{"formula": "YH2 contact on ZnO (000-1)", "xc": "ML-r2SCAN", "specific interface energy γ_i [J/m²]": -4.97}
{"formula": "VSi2 on InGaP2(001)", "xc": "ML-r2SCAN", "specific interface energy γ_i [J/m²]": 1.42}
{"formula": "Ba on CdSe(0001)", "xc": "ML-r2SCAN", "specific interface energy γ_i [J/m²]": -4.14}
{"formula": "ErAs on 4H-SiC(0001)", "xc": "ML-r2SCAN", "specific interface energy γ_i [J/m²]": 2.15}
{"formula": "Pd on GaSb(110)", "xc": "ML-r2SCAN", "specific interface energy γ_i [J/m²]": -2.21}
{"formula": "VB contact on AlP (110)", "xc": "ML-r2SCAN", "specific interface energy γ_i [J/m²]": 2.17}
{"formula": "Ti3Ir contact on GaN (0001)", "xc": "ML-r2SCAN", "specific interface energy γ_i [J/m²]": -1.14}
{"formula": "Ni5Ga3 contact on c-BN (001)", "xc": "ML-r2SCAN", "specific interface energy γ_i [J/m²]": 4.37}
{"formula": "Pt5Ga3 on β-Ga2O3(-201)", "xc": "ML-r2SCAN", "specific interface energy γ_i [J/m²]": 1.09}
{"formula": "Cu2Sb contact on AlN (000-1)", "xc": "ML-r2SCAN", "specific interface energy γ_i [J/m²]": 1.86}
{"formula": "Rh2P contact on InAlP2 (110)", "xc": "ML-r2SCAN", "specific interface energy γ_i [J/m²]": 0.79}
{"formula": "TiPt8 contact on O-terminated diamond (111)", "xc": "ML-r2SCAN", "specific interface energy γ_i [J/m²]": -2.14}
{"formula": "CoSn2 on BeTe(001)", "xc": "ML-r2SCAN", "specific interface energy γ_i [J/m²]": 0.57}
{"formula": "ZrIr2 contact on c-BN (110)", "xc": "ML-r2SCAN", "specific interface energy γ_i [J/m²]": 3.55}
{"formula": "Ho contact on BAs (001)", "xc": "ML-r2SCAN", "specific interface energy γ_i [J/m²]": -1.85}
{"formula": "Fe3Ge contact on c-BN (001)", "xc": "ML-r2SCAN", "specific interface energy γ_i [J/m²]": 4.86}